Values estimated by a neural network for materials that may not exist (not first-principles results):

[ML-r2SCAN] Zr6PdZn2 (space group P21/c): product of resistivity and electron mean free path along the least favourable axis = 36.2 ×10⁻¹⁶ Ω m²
[ML-r2SCAN] PaMnGe (space group C2/m, #12): product of resistivity and electron mean free path along the least favourable axis = 40.5 ×10⁻¹⁶ Ω m²
[ML-r2SCAN] YLuGaSi4N (space group P41): product of resistivity and electron mean free path along the least favourable axis = 75 ×10⁻¹⁶ Ω m²
[ML-r2SCAN] GaRh4Cu4 (space group Cm, #8): product of resistivity and electron mean free path along the least favourable axis = 18.6 ×10⁻¹⁶ Ω m²
[ML-r2SCAN] Ta4NiAl (space group P4/nbm, #125): product of resistivity and electron mean free path along the least favourable axis = 26.4 ×10⁻¹⁶ Ω m²
[ML-r2SCAN+rVV10] Hf2Ag4InBi3 (space group P-4m2, #115): product of resistivity and electron mean free path along the least favourable axis = 73 ×10⁻¹⁶ Ω m²
[ML-r2SCAN] PrDy7Hf14Ti2Si4 (space group Cmmm, #65): product of resistivity and electron mean free path along the least favourable axis = 44.1 ×10⁻¹⁶ Ω m²
[ML-r2SCAN] MgCu5Zn7 (space group Imm2, #44): product of resistivity and electron mean free path along the least favourable axis = 14.1 ×10⁻¹⁶ Ω m²
[ML-r2SCAN] Sc3CO2 (space group Fddd, #70): product of resistivity and electron mean free path along the least favourable axis = 18.0 ×10⁻¹⁶ Ω m²
[ML-r2SCAN+rVV10] Hf5Al6Sn2Te18Ir3 (space group P1, #1): product of resistivity and electron mean free path along the least favourable axis = 333 ×10⁻¹⁶ Ω m²
[ML-r2SCAN] Ti6Sn2Si (space group P-62m, #189): product of resistivity and electron mean free path along the least favourable axis = 63 ×10⁻¹⁶ Ω m²
[ML-r2SCAN] GdTi12AgIr9Ru3 (space group P31m, #157): product of resistivity and electron mean free path along the least favourable axis = 41.9 ×10⁻¹⁶ Ω m²
[ML-r2SCAN] Y2Ir3SnSi4 (space group P-4m2, #115): product of resistivity and electron mean free path along the least favourable axis = 36.2 ×10⁻¹⁶ Ω m²
[ML-r2SCAN] Sr3NiSn2 (space group Pnma, #62): product of resistivity and electron mean free path along the least favourable axis = 124 ×10⁻¹⁶ Ω m²
[ML-r2SCAN] CeNiGe (space group I41md, #109): product of resistivity and electron mean free path along the least favourable axis = 36.9 ×10⁻¹⁶ Ω m²
[ML-r2SCAN] As2Co2I (space group P63/mmc, #194): product of resistivity and electron mean free path along the least favourable axis = 88 ×10⁻¹⁶ Ω m²
[ML-r2SCAN] Sr4Ga5Fe3Ru2Pt4 (space group Imm2, #44): product of resistivity and electron mean free path along the least favourable axis = 72 ×10⁻¹⁶ Ω m²
[ML-r2SCAN] WMnInS (space group P-3m1, #164): product of resistivity and electron mean free path along the least favourable axis = 129 ×10⁻¹⁶ Ω m²
[ML-r2SCAN] NiPtMg2 (space group P4/mmm, #123): product of resistivity and electron mean free path along the least favourable axis = 15.1 ×10⁻¹⁶ Ω m²
[ML-r2SCAN] Sr2NiPt3Sn4 (space group P-4m2, #115): product of resistivity and electron mean free path along the least favourable axis = 42.8 ×10⁻¹⁶ Ω m²
[ML-r2SCAN] HfZr2Rh3 (space group P4/mmm, #123): product of resistivity and electron mean free path along the least favourable axis = 14.2 ×10⁻¹⁶ Ω m²
[ML-r2SCAN] La14Co2Ru7Pt (space group Cm, #8): product of resistivity and electron mean free path along the least favourable axis = 55 ×10⁻¹⁶ Ω m²
[ML-r2SCAN] Ce2Rh7Zn3 (space group P6/mmm, #191): product of resistivity and electron mean free path along the least favourable axis = 25.3 ×10⁻¹⁶ Ω m²
[ML-r2SCAN] FeCoRhPt (space group I-4m2, #119): product of resistivity and electron mean free path along the least favourable axis = 10.3 ×10⁻¹⁶ Ω m²
[ML-r2SCAN] Y6ZnGaAg (space group Immm, #71): product of resistivity and electron mean free path along the least favourable axis = 58 ×10⁻¹⁶ Ω m²
[ML-r2SCAN] Ca2Au3Sn (space group Pmm2, #25): product of resistivity and electron mean free path along the least favourable axis = 20.5 ×10⁻¹⁶ Ω m²
[ML-r2SCAN] SrGa3Sn3 (space group R-3m, #166): product of resistivity and electron mean free path along the least favourable axis = 46.8 ×10⁻¹⁶ Ω m²
[ML-r2SCAN] WInP2 (space group P63/mmc): product of resistivity and electron mean free path along the least favourable axis = 26.4 ×10⁻¹⁶ Ω m²
[ML-r2SCAN] Mn2Pt9Ge (space group P4/mmm, #123): product of resistivity and electron mean free path along the least favourable axis = 14.4 ×10⁻¹⁶ Ω m²
[ML-r2SCAN] BaCo5Zn2 (space group I4/mmm, #139): product of resistivity and electron mean free path along the least favourable axis = 49.9 ×10⁻¹⁶ Ω m²
[ML-r2SCAN] Li2La3Al8Ir3Au9 (space group Cmcm, #63): product of resistivity and electron mean free path along the least favourable axis = 42.2 ×10⁻¹⁶ Ω m²
[ML-r2SCAN] Co2MoSi (space group R-3m, #166): product of resistivity and electron mean free path along the least favourable axis = 16.1 ×10⁻¹⁶ Ω m²